# Surrogate-model predictions for materials that may not exist

* crystalline MoC on top of a-SiO2: ML-r2SCAN (remark: a learned potential made the glass) work of separation W_sep without relaxation 0.72 J/m^2
* Al3Co on amorphous ZrO2: ML-r2SCAN (remark: a learned potential made the glass) work of separation W_sep without relaxation 1.88 J/m^2